Q: What does ML-HSE06 give for an O_S center in tetragonal BaS3 (barium trisulfide) (P-421m, No. 113) (remark: further charges may be stable)?
A: The (1+/0) defect level above the top of the valence band is 0.4 eV.

Task: estimate the ML-r2SCAN+rVV10 with HSE06 band edges result for Mg(0001) on SrO-ended SrTiO3(001).
Answer: electron barrier height 0.2 eV

Q: What does ML-r2SCAN+rVV10 give for tetragonal Cu4HfTe4 (I-42m, No. 121) (at T = 300 K)?
A: The lattice thermal conductivity without isotope scattering is 3 W m-1 K-1.

Task: estimate the ML-r2SCAN+rVV10 result for amorphous Al16Sn14.1P9O33.5N27.4 (remark: a learned potential made the glass).
Answer: E_form -1.8 eV atom⁻¹

Task: estimate the ML-r2SCAN result for orthorhombic C9H8S3 (P212121, No. 19).
Answer: effective mass of a hole (m*_h) 7 mₑ

Q: What does ML-r2SCAN+rVV10 with HSE06 band edges give for the rhombohedral Ga2O3(01-12)/monoclinic GdNbO4(010) heterojunction (remark: 4f levels left out)?
A: The barrier height for holes going from Ga2O3 to GdNbO4 is 0.4 eV.

Q: What does ML-r2SCAN give for orthorhombic GaF3 (gallium fluoride) (Cmcm, No. 63)?
A: The average LTC at 300 K excluding isotope scattering, from r2SCAN Boltzmann transport calculations is 7 W m-1 K-1.

Q: What does ML-r2SCAN give for monoclinic NaZrF5 (P21/c, No. 14)?
A: The effective mass of a hole (m*_h) is 16 mₑ.

Q: What does ML-r2SCAN+rVV10 give for the CuTe2Cl homobilayer (remark: this method failed a lab check)?
A: The work of separation is 0.33 J/m^2.

Task: estimate the ML-r2SCAN with HSE06 band edges result for a Si_i center in cubic SnSiO4 (F-43m, No. 216) (remark: further charges may be stable).
Answer: (1+/0) defect level above the top of the valence band 4.0 eV

Task: estimate the ML-r2SCAN result for a single Sn ↔ Fe site swap in monoclinic Fe7Sn8 (P2/m, No. 10) (charge: 0).
Answer: formation energy of a pair of neighbouring anti-site defects 1.3 eV

Task: estimate the ML-r2SCAN result for amorphous B-Si-Y-O (cation ratio B:Si:Y = 53:29:18) (remark: a learned potential made the glass).
Answer: total dielectric constant (electronic + ionic) 6.2

Task: estimate the ML-r2SCAN+rVV10 result for a (01-11) slab of trigonal TlAc2SbTe2 (P-3m1, No. 164).
Answer: surface energy per unit area 0.6 J/m^2

Task: estimate the ML-HSE06 result for a Nb_Zr center in tetragonal BaZrO3 (barium zirconate) (I4/mcm, No. 140) (remark: further charges may be stable).
Answer: (1+/0) defect level above the top of the valence band 3.9 eV

Q: What does ML-HSE06 give for triclinic AsO2 (arsenic dioxide) (P-1, No. 2)?
A: The estimated band gap is 4.7 eV.

Q: What does ML-DD-RSH-CAM give for a vanadium dopant on a copper site in tetragonal LuCuOSe (P4/nmm, No. 129) (remark: further charges may be stable)?
A: The acceptor ionization energy (0/1−) is 2.4 eV.

Q: What does ML-r2SCAN give for monoclinic GaB15As8P8 (C2, No. 5)?
A: The bulk modulus K is 151 GPa.

Q: What does ML-r2SCAN+U and HSE06 give for hexagonal Ba3MnSn2O9 (P63/mmc, No. 194)?
A: The optical dielectric constant is 4.6.

Q: What does ML-HSE06 give for ZnRuTeO6 (P312)?
A: The estimated band gap is 1.7 eV.

Q: What does ML-r2SCAN give for AlP(001) with a ZrRu overlayer?
A: The specific interfacial energy is 0.8 J/m^2.

Q: What does ML-r2SCAN give for a V3Ni gate on amorphous ZrO2, with 7 O/nm² at the interface (remark: a learned potential made the glass; this method failed a lab check)?
A: The EWF is 4.2 eV.

Task: estimate the ML-HSE06 result for tetragonal ZrPd5Sb (P4/mmm, No. 123).
Answer: estimated band gap 0.0 eV

Q: What does ML-r2SCAN+rVV10 give for amorphous Si17.4Mg16.1Y5.4Ge2.5O48.1N10.6 (remark: a learned potential made the glass)?
A: The density ρ is 3.3 g/cm³.

Q: What does ML-r2SCAN+rVV10 give for a (111) slab of cubic Ni3MgO (Pm-3m, No. 221)?
A: The surface energy per unit area is 1.9 J/m^2.